Approximate values from a learned model for known or invented materials

## amorphous Ge15As9Te63Se13
ML-r2SCAN+D3 results
remark: a learned potential made the glass
ΔE_form: 0.05 eV per atom

## glassy Al0.6Ge0.32La0.08O1.66
ML-r2SCAN meta-GGA results
remark: a learned potential made the glass
ΔE_form: -2.84 eV per atom

## amorphous Te59Mg36Sc5 oxynitride with 24% N
ML-r2SCAN meta-GGA results
remark: a learned potential made the glass
ΔE_form: -1.64 eV per atom

## glassy Ga0.07Ge0.11As0.21Te0.34Se0.27
ML-r2SCAN+D3 results
remark: a learned potential made the glass
ΔE_form: -0.06 eV per atom

## amorphous Al79As13Sr8 oxide
ML-r2SCAN meta-GGA results
remark: a learned potential made the glass
ΔE_form: -2.99 eV per atom

## glassy Mg0.55Si0.2Ti0.18Sc0.07O1.42
ML-r2SCAN meta-GGA results
remark: a learned potential made the glass
ΔE_form: -3.02 eV per atom

## glassy Ga0.14Ge0.2Si0.09S0.57
ML-r2SCAN+D3 results
remark: a learned potential made the glass
ΔE_form: -0.45 eV per atom

## amorphous Si70Ta20Al10 oxide
ML-r2SCAN meta-GGA results
remark: a learned potential made the glass
ΔE_form: -2.93 eV per atom

## amorphous Al43Mg29Ta28 oxide
ML-r2SCAN meta-GGA results
remark: a learned potential made the glass
ΔE_form: -3.02 eV per atom

## glassy Ge0.28Si0.16Se0.56
ML-r2SCAN+D3 results
remark: a learned potential made the glass
ΔE_form: -0.23 eV per atom

## glassy Si0.57La0.26Sc0.17O1.78
ML-r2SCAN meta-GGA results
remark: a learned potential made the glass
ΔE_form: -3.28 eV per atom

## amorphous Sr61Se39 oxynitride with 13% N
ML-r2SCAN meta-GGA results
remark: a learned potential made the glass
ΔE_form: -2.29 eV per atom

## glassy Si0.64Sc0.36O1.82
ML-r2SCAN meta-GGA results
remark: a learned potential made the glass
ΔE_form: -3.15 eV per atom

## glassy silicon strontium titanium oxynitride (Sr/(Si+Sr+Ti) = 0.29, Ti/(Si+Sr+Ti) = 0.07, N/(N+O) = 0.3)
ML-r2SCAN meta-GGA results
remark: a learned potential made the glass
ΔE_form: -2.47 eV per atom

## amorphous Y49Si29Mg18Tb4 oxynitride with 24% N
ML-r2SCAN meta-GGA results
remark: a learned potential made the glass
ΔE_form: -2.88 eV per atom

## glassy Sb0.19Te0.81
ML-r2SCAN+D3 results
remark: a learned potential made the glass
ΔE_form: 0.05 eV per atom

## glassy As0.49Sb0.08Te0.43
ML-r2SCAN+D3 results
remark: a learned potential made the glass
ΔE_form: 0.11 eV per atom

## glassy Mg0.42Al0.31Si0.21Ti0.06O1.43
ML-r2SCAN meta-GGA results
remark: a learned potential made the glass
ΔE_form: -3.00 eV per atom

## glassy silicon strontium oxynitride (Sr/(Si+Sr) = 0.43, N/(N+O) = 0.28)
ML-r2SCAN meta-GGA results
remark: a learned potential made the glass
ΔE_form: -2.57 eV per atom

## glassy Ga0.16Te0.15Se0.43S0.26
ML-r2SCAN+D3 results
remark: a learned potential made the glass
ΔE_form: -0.20 eV per atom

## glassy As0.14S0.86
ML-r2SCAN+D3 results
remark: a learned potential made the glass
ΔE_form: 0.02 eV per atom

## amorphous Ge31As25Ga5Se39
ML-r2SCAN+D3 results
remark: a learned potential made the glass
ΔE_form: -0.10 eV per atom

## glassy yttrium titanium oxynitride (Ti/(Y+Ti) = 0.2, N/(N+O) = 0.19)
ML-r2SCAN meta-GGA results
remark: a learned potential made the glass
ΔE_form: -3.03 eV per atom

## amorphous La69Mg31 oxide
ML-r2SCAN meta-GGA results
remark: a learned potential made the glass
ΔE_form: -3.18 eV per atom

## glassy Si0.54La0.3Ta0.16O1.93
ML-r2SCAN meta-GGA results
remark: a learned potential made the glass
ΔE_form: -3.18 eV per atom

## glassy Ga0.59Te0.33S0.08
ML-r2SCAN+D3 results
remark: a learned potential made the glass
ΔE_form: -0.27 eV per atom

## amorphous Si61La33Ta6 oxide
ML-r2SCAN meta-GGA results
remark: a learned potential made the glass
ΔE_form: -3.20 eV per atom

## glassy magnesium aluminum oxynitride (Al/(Mg+Al) = 0.39, N/(N+O) = 0.09)
ML-r2SCAN meta-GGA results
remark: a learned potential made the glass
ΔE_form: -2.71 eV per atom

## glassy magnesium silicon tantalum oxynitride (Si/(Mg+Si+Ta) = 0.37, Ta/(Mg+Si+Ta) = 0.08, N/(N+O) = 0.34)
ML-r2SCAN meta-GGA results
remark: a learned potential made the glass
ΔE_form: -2.25 eV per atom

## non-crystalline 94.7SiO₂-5.3Ta₂O₅ (mol%)
ML-r2SCAN meta-GGA results
remark: a learned potential made the glass
ΔE_form: -2.92 eV per atom

## amorphous Te32Ge8Si11S49
ML-r2SCAN+D3 results
remark: a learned potential made the glass
ΔE_form: -0.26 eV per atom

## glassy Si0.12As0.12Sb0.17Te0.19Se0.4
ML-r2SCAN+D3 results
remark: a learned potential made the glass
ΔE_form: -0.15 eV per atom